{"formula": "RhAlO3(203) slab", "sg": "C2/m", "xc": "ML-r²SCAN+U", "surface energy [J/m²]": 1.74}